Surrogate-model predictions for known or invented materials (not first-principles results):

TaTl$_3$SeS$_3$ (space group R3m), Ta_Se–Se_Ta double antisite, charge: 0 | ML-r²SCAN+rVV10 | antisite pair formation energy (nearby sites): 6.74 eV
Rh-Ag compound Rh$_5$Ag$_2$ (space group Ibam), interstitial rhodium diffusion, path: the easiest | ML-r²SCAN on a learned potential's paths | migration energy: 0.50 eV
La4Ru11Pt4GeAs48 (space group R-3) | ML-DFT (r2SCAN) | rigidity modulus: 83 GPa
WOBr$_4$ (tungsten oxytetrabromide) (space group I4), oxygen-site nitrogen (N$_{\mathrm{O}}$) | ML-DD-RSH-CAM (remark: further charges may be stable) | (0/-) CTL above the VBM: 1.08 eV